Surrogate-model predictions for materials that may not exist (not calculations)

[ML-r2SCAN] Co6AuP4 in P-6m2: Drude plasma energy ħΩ_p = 2.11 eV
[ML-HSE06 + SOC] GaAs0.1875Sb0.8125/AlAs0.25Sb0.75, coherently strained to (001)-oriented GaSb (remark: this method failed a lab check): valence band offset of GaAs0.1875Sb0.8125 with respect to AlAs0.25Sb0.75 = 0.50 eV
[ML-r2SCAN] GaPd3Ni in Cmcm: E_f = -0.35 eV/atom
[ML-r2SCAN with hybrid band edges] gallium nitride covered by a-Zr0.8La0.2O1.9 (remark: a learned potential made the glass; this method failed a lab check): conduction band offset of Zr0.8La0.2O1.9 with respect to GaN = 1.47 eV
[ML-r2SCAN+rVV10] bilayer of Ca2Y2S5 (remark: this method failed a lab check): interfacial work of separation = 0.310 J/m²
[ML-r2SCAN] Ta3P6TeO24 in R3, (11-20)-oriented surface: surface energy = 0.68 J/m²
[ML-r2SCAN with hybrid band edges] gallium arsenide covered by a-Ga0.7La0.3O1.5 (remark: a learned potential made the glass; this method failed a lab check): conduction band offset of Ga0.7La0.3O1.5 with respect to GaAs = 0.79 eV
[ML-r2SCAN] amorphous lead-copper-tantalum (46 at.% Pb, 34 at.% Cu and 20 at.% Ta) (remark: a learned potential made the glass): mass per unit volume = 10.83 g/cc
[ML-r2SCAN] La4Y2O9 in P21/c, (010) surface, from the bulk band edges: ionization potential (IP) = 4.47 eV
[ML-r2SCAN with hybrid band edges] gallium nitride covered by a-Zr0.7P0.3O1.31N0.56 (remark: a learned potential made the glass; this method failed a lab check): conduction band offset of Zr0.7P0.3O1.31N0.56 with respect to GaN = 1.37 eV
[ML-r2SCAN+rVV10 with HSE06 band edges] thallium(0001) on a zinc blende-type boron nitride (110) substrate: n-type barrier height = 1.74 eV
[ML-HSE06 + SOC] In0.1875Ga0.8125As/AlAs0.75Sb0.25, coherently strained to (110)-oriented GaAs (remark: this method failed a lab check): conduction band offset of AlAs0.75Sb0.25 with respect to In0.1875Ga0.8125As = 0.08 eV
[ML-r2SCAN+rVV10 with HSE06 band edges] ZnMgTe2 in I-42d, antisite Zn on the Te sublattice (ZnTe) (remark: further charges may be stable): (0/1−) charge transition level above the VBM = 1.99 eV
[ML-r2SCAN+rVV10] SnYRbS4 in Cm (remark: without LO-TO splitting): highest phonon wavenumber at q = 0 (without LO–TO splitting) = 363 1/cm
[ML-r2SCAN on a learned potential's paths] Li5NiMg2B2 in P4/mbm, B vacancy migration, path: the easiest: activation energy for migration = 1.72 eV
[ML-r2SCAN] PTiRh in P4/nmm: Drude plasma energy ħΩ_p = 2.34 eV
[ML-r2SCAN+rVV10] Tl2NbSbSe3S3 in Cc, (11-1)-oriented surface: ionization potential (IP) = 5.55 eV
[ML-r2SCAN+U] AlFeK2O4 in P-3m1: hole effective mass = 4.4 m_0
[ML-RPBE] NiCo9Sc5Sb5 in Pmn21, (100)-oriented surface: OH adsorption energy (RPBE) = -1.45 eV
[ML-r2SCAN with hybrid band edges] amorphous La0.9B0.1O1.5 on Si (remark: a learned potential made the glass; this method failed a lab check): conduction band offset of La0.9B0.1O1.5 with respect to Si = 1.95 eV
[ML-r2SCAN and HSE06] Cr2CaS4 in P2/m: ε(0) = 11.1
[ML-r2SCAN] Sn4GeSi3 in P-43m, neutral Ge monovacancy (VGe), Ge-rich regime: ΔEf = 2.58 eV
[ML-HSE06 + SOC] In0.5Al0.1875Ga0.3125P/silicon, coherently strained to (001)-oriented GaAs0.8125Sb0.1875 (remark: this method failed a lab check): valence band offset of In0.5Al0.1875Ga0.3125P with respect to Si = -0.41 eV
[ML-r2SCAN] largely disordered Al3Cd/a-Al2O3 gate stack, with 7 interfacial O atoms per nm² (remark: a learned potential made the glass; this method failed a lab check): metal gate effective work function = 3.55 eV
[ML-r2SCAN] amorphous SiO2/HfO2 with a dipole layer of Pm oxide (remark: a learned potential made the glass; this method failed a lab check; the HfO2 is largely crystalline): ΔVth = -0.546 V
[ML-r2SCAN+rVV10] AlGa7As8 in F-43m: ε(0) = 13.0
[ML-r2SCAN] Na2Al2O7H6 in Aea2: estimated bandgap energy = 5.09 eV
[ML-r2SCAN] melt-quenched amorphous Zn41B5.3In1.9O51.8 (remark: a learned potential made the glass): static relative permittivity εr = 11.7
[ML-r2SCAN+rVV10] melt-quenched amorphous molybdenum-hydrogen (87 at.% Mo and 13 at.% H, density 2.277 g/cm³) (remark: a learned potential made the glass): Young's modulus of elasticity = 194 GPa
[ML-r2SCAN] SiO2/HfO2 (amorphous, oxide dipole layer with B/Nb = 50/50) (remark: a learned potential made the glass; this method failed a lab check; the HfO2 is largely crystalline): ΔVth = -0.192 V
[ML-r2SCAN+rVV10] monolayer MoTe2 on TaS2: unrelaxed separation energy per unit area = 0.36 J/m²
[ML-r2SCAN] SiO2/HfO2 (amorphous, oxide dipole layer with Ce/Ti = 75/25) (remark: a learned potential made the glass; this method failed a lab check; the HfO2 is largely crystalline): ΔVth = -0.449 V